Approximate values: calculated results with some random noise added.

The hole barrier from the lower sheet into the upper for PtTeSe on WTeSe (remark: this method failed a lab check: barrier for holes), according to approximate r²SCAN+rVV10 with HSE06 band edges, is 0.11 eV.
In the approximate DFT-HSE06 description of interstitial O at the Si0.5Ge0.5/Si(001) interface (1.69·10¹⁴ at./cm²) (remark: the alloy is an ordered stand-in), the segregation energy (from the interior of Si0.5Ge0.5) is about 0.0 eV.
Here the work of separation for CuAu(101) bonded to CrB-type NbB(010) is given by approximate r²SCAN+rVV10 as about 3.27 J/m².
For carbon substituted for germanium or silicon at the interface of Si0.5Ge0.5 grown on Si(110) (1.19·10¹⁴ at./cm²) (remark: the alloy is an ordered stand-in), approximate DFT-HSE06 gives the segregation energy (from the interior of Si0.5Ge0.5) as -0.21 eV.
For W on Ga2AsP(110) (remark: this method failed a lab check: a barrier's change between two contacts on one III–V crystal; this method failed a lab check: a barrier's change between two nitrides or other such compounds on Si or Ge), the hole barrier at the approximate r²SCAN with HSE06 band edges level of theory is about 1.53 eV.
Question: For cubic TiCoSb(110) on top of cubic GeTe(110), what is the conduction offset (film less substrate) in approximate r²SCAN+rVV10 with HSE06 band edges? Answer: about 0.15 eV.
Modelling GaAs on Ge(001) with B incorporated on Ge sites at the interface (1.55·10¹⁴ at./cm²) with approximate DFT-r2SCAN, one finds that the segregation energy (from the interior of Ge) is about -0.05 eV.
Using approximate DFT-HSE06, we find that the binding energy (positive if they attract) (between neutral defects) for a complex of a substitutional As impurity at the N site and a substitutional Ge impurity at the Ga site in wurtzite GaN is about 0.33 eV.
The entry for the interface of germanium grown on (001) silicon records the approximate DFT-HSE06 conduction band offset (Ge less Si) as about 0.3 eV.
Going by approximate r²SCAN+rVV10 with HSE06 band edges, the valence offset (film less substrate) for R3m Sb2TeSe2(0001) on Fd-3m C(110) should be 1.2 eV.
